Estimates, from a fitted model

# ML-estimated lattice part of the thermal conductivity [W/m·K]
Zr-Bi compound ZrBi2 | 3.2
FeSb2S (Im-3) | 3.9
Ca-Dy-Bi compound Ca3Dy4Bi4 | 2.4
NbGaFe2 (Fm-3m) | 16
InSe0.99S0.01 (R3m) | 5.3
AsTeCrS2 | 2.0
Ag3SiP7 | 1.7
silver arsenide | 0.64
NaSe0.7S0.3 | 0.70
GeTeS | 2.2
Si0.08Ge0.92Sb3S5 | 0.9
potassium hafnium arsenide (K5HfAs3) | 0.75
Cu2Ga0.06Ge0.94Se3 | 2.1
gadolinium cobalt silicide (Gd3Co2.88Si1.12) | 4.9
CaMg5Sb4 | 1.8
ruthenium palladium phosphide (RuPdP6) | 14
lanthanum thallium rubidium selenide (LaTl0.5Rb0.5Se2) | 1.1
YbMg2Ge2 | 3.5
praseodymium europium iron antimonide (Pr0.81Eu0.09Fe4Sb12) | 1.3
holmium indium selenide (HoInSe) (Pnma) | 3.1
sodium cesium arsenide (Na2CsAs) | 0.60
EuMg3Ni3AgGe4 | 2.6
BaCoAgGeS5 | 1.1
Eu0.96Fe3.75Ru0.25Sb11.94 | 1.5
Ge2In2Te4.95S0.05 | 0.62
NaTb9(Cd2Se9)2 | 2.0
ZrCoRu | 8
GeAsTe3 | 0.78
NdGe4As12 | 1.8
BaNi2Sb2 | 2.4
Ce0.728Sm0.182Fe4Sb11.97 | 1.3
Eu-Ba-Bi compound EuBa2Bi2 | 1.2